Surrogate-model predictions

| crystal | space group | case | theory | remark | result |
|---|---|---|---|---|---|
| In2O3 | Ia-3 | Se interstitial in charge state 0, bixbyite | ML-r2SCAN | - | migration enthalpy 1.25 eV |
| polar orthorhombic HfO2 | - | extra, interstitial cobalt atom beside tungsten substituting for hafnium | estimated HSE06 | - | energy lowering upon pairing, W_Hf(-5) + Co_i(-1) → W_Hf–Co_i(-6) 0.77 eV |
| 4H-SiC | P63mc | C_i defect immediately neighbouring a single Sn atom replacing C | ML-estimated HSE06 | shallow levels aren't counted | location of ε(+3/+2) above the valence band edge 0.24 eV |
| crystalline InGaZnO4, with Ga and Zn ordered in rows | - | Li_Ga-Nb_Zn pair | estimated HSE06 | shallow levels aren't counted | position of the +1/0 level above the VBM 2.83 eV |
| rutile SnO2 | - | Be_i defect and Te on the O sublattice side by side | ML-HSE06 | - | association energy for Te_O(+2) + Be_i(+2) → Te_O–Be_i(+4) -0.81 eV |
| quartz (SiO2) | P3221 | single Sn atom replacing Si next to the V_Si defect | ML-estimated HSE06 | - | fixed-charge binding energy (q = 0) 1.53 eV |
| wurtzite AlN | P63mc | Mn_Al-Mn_Al complex | ML-estimated HSE06 | - | reaction energy gain for Mn_Al(0) + Mn_Al(0) → Mn_Al–Mn_Al(0) 0.52 eV |
| bixbyite Sc2O3 | - | single N interstitial and As on the Sc sublattice on neighbouring sites | ML-estimated HSE06 | shallow levels aren't counted | energy of the -2/-3 transition above the valence band top 4.37 eV |
| monoclinic ZrO2 | P21/c | Mn interstitial paired with substitutional S on the O site at nearest-neighbour distance | ML-estimated HSE06 | - | binding energy for E_F pinned at the host's own trapped hole's level -3.94 eV |
| diamond-cubic Ge | Fd-3m | Ga_Ge-Be_i pair | ML-predicted HSE06 | - | fixed-charge binding energy for Ga_Ge(-1) + Be_i(+2) → Ga_Ge–Be_i(+1) 0.87 eV |
| GaP | F-43m | vanadium migration by the interstitial mechanism, zinc-blende, charge +1 | ML-DFT-r2SCAN | - | migration barrier 0.99 eV |
| zinc-blende InP | - | tungsten atom occupying an indium site paired with a vacancy on the phosphorus site | ML-predicted HSE06 | - | binding energy (positive if they attract) (Fermi level at mid-gap) 0.79 eV |
| diamond | - | Mg_C substitutional defect directly beside substitutional F on the C site | surrogate HSE06 | - | binding energy evaluated at the conduction band's bottom 3.15 eV |
| wurtzite GaN | - | first-neighbour pair formed by one Mn atom in place of a host Ga atom and Re substituting for Ga | ML-estimated HSE06 | - | binding energy of the pair in charge state -1 0.47 eV |
| Si3N4 | P63/m | diffusing Zr interstitials carrying total charge +1, β-phase | surrogate HSE06 | - | hopping barrier for long-range diffusion 0.56 eV |
| hexagonal GeO2 | - | 1NN complex of Sn occupying one Ge site with the P-on-Ge substitution | ML-HSE06 | - | pair binding energy for a Fermi level at mid-gap 0.2 eV |
| Al2O3 | - | interstitial Mn in charge state 0, corundum | ML-predicted r2SCAN | - | diffusion barrier 2.34 eV |
| ZrSiO4 | I41/amd | Cl_O–V_O complex carrying total charge +3, zircon-type | surrogate r2SCAN | - | activation energy for migration 2.66 eV |
| A-type La2O3 | - | O interstitial paired with As occupying one O site at nearest-neighbour distance | ML-HSE06 | shallow levels aren't counted | ε(+1/-1) referenced to the valence band edge 2.84 eV |
| hexagonal BN | - | nearest-neighbour configuration of Cl substituting for N and the Ca_B substitutional defect | ML-HSE06 | - | Fermi-level-dependent binding energy at mid-gap 3.71 eV |
| HfZrO4 | Pc | Sb_Zr-Te_O pair, an ordered alloy | estimated HSE06 | shallow levels aren't counted | +5/+3 charge-state transition energy above the VBM 1.09 eV |
| wurtzite ZnO | - | Zr_Zn substitutional defect with a single N atom replacing O as its nearest neighbour | ML-predicted HSE06 | shallow levels aren't counted | thermodynamic charge transition level (+2/+1) from the valence band 0.06 eV |
| beta-Ga2O3 | C2/m | substitutional Ag on the Ga site and a single N atom replacing O on neighbouring sites | estimated HSE06 | shallow levels aren't counted | -1/-2 thermodynamic level below the CBM 1.48 eV |
| 2H-MoS2 | P63/mmc | O at a site normally held by S with Cu on the Mo sublattice as its nearest neighbour | ML-estimated HSE06 | shallow levels aren't counted | transition level above valence band (0/-1) 0.21 eV |